In₂Al₄Pt₂Si [#139] by ML-r²SCAN => interband ε2 (0.75 eV) 47.2
Y₄NiSn₈ [#25] by ML-r²SCAN => interband ε2 (0.75 eV) 43.4
La₁₄Si₇Ni₂SbAs₈ [#63] by ML-r²SCAN => interband ε2 (0.75 eV) 16.2
Nb5In [Cmmm] by ML-r²SCAN => interband ε2 (0.75 eV) 63
Rh₄IrGa₅ [#123] by ML-r²SCAN => interband ε2 (0.75 eV) 23.6
V₆Ti₇ [#12] by ML-r²SCAN => interband ε2 (0.75 eV) 59
Sc2CuAl3 [P63/mmc] by ML-r²SCAN => interband ε2 (0.75 eV) 44.7
Al₂Zn₃In₈ [#47] by ML-r²SCAN => interband ε2 (0.75 eV) 118